Surrogate-model predictions

[ML-predicted r2SCAN+rVV10] rhombohedral BaTiF6(11-20) covered by bcc Ta(100) (remark: this method failed a lab check: work of separation): work of separation per unit area = 1.18 J m⁻²
[ML-predicted r2SCAN+rVV10] orthorhombic Cr3C2(001) covered by cubic ZrIr3(100): work of separation per unit area = 6.21 J m⁻²
[ML-predicted r2SCAN+rVV10] tetragonal Nd2O2Te(103) covered by monoclinic ZnAs2(010): work of separation per unit area = 0.53 J m⁻²
[ML-predicted r2SCAN+rVV10] I4/mcm Mo5Si3(110) on Im-3m V(110): work of separation per unit area = 5.02 J m⁻²
[ML-predicted r2SCAN+rVV10] Pm-3m TiTc(110) on Pm-3m LaPd3(110): work of separation per unit area = 3.94 J m⁻²
[ML-predicted r2SCAN+rVV10] monoclinic TaAs2(10-1) covered by hexagonal Ti(10-11): work of separation per unit area = 4 J m⁻²
[ML-predicted r2SCAN+rVV10] C40 NbGe2(10-11) covered by WC-type ZrTe(10-10): work of separation per unit area = 1.08 J m⁻²
[ML-predicted r2SCAN+rVV10] Al(111) on C(001) (diamond structure) (remark: this method failed its lab check): interface separation energy = 2.85 J m⁻²
[ML-predicted r2SCAN+rVV10] cubic SrF2(110) covered by 2H-AgAlO2(10-10): work of separation per unit area = 0.64 J m⁻²
[ML-predicted r2SCAN+rVV10] hexagonal Dy(10-11) covered by hexagonal YCu5(11-21): work of separation per unit area = 2.74 J m⁻²
[ML-predicted r2SCAN+rVV10] P63/mmc Ti3SiC2(0001) on P-3m1 Li2CeP2(0001) (remark: this method failed a lab check: work of separation): work of separation per unit area = 2.4 J m⁻²
[ML-predicted r2SCAN+rVV10] cubic SrHg(100) covered by hexagonal Ti2AlC(0001): work of separation per unit area = 2.6 J m⁻²
[ML-predicted r2SCAN+rVV10] trigonal CaMg2As2(0001) covered by CsCl-type YbPd(111) (remark: this method failed a lab check: work of separation): work of separation per unit area = 1.55 J m⁻²
[ML-predicted r2SCAN+rVV10] trigonal MgCl2(0001) covered by cubic LaZn(110) (remark: this method failed a lab check: work of separation): work of separation per unit area = 0.34 J m⁻²
[ML-predicted r2SCAN+rVV10] rhombohedral La4Ti3O12(10-14) covered by fcc Co(100) (remark: this method failed a lab check: work of separation): work of separation per unit area = 1.09 J m⁻²
[ML-predicted r2SCAN+rVV10] tetragonal AgAlSe2(101) covered by cubic GeTe(110): work of separation per unit area = 0.44 J m⁻²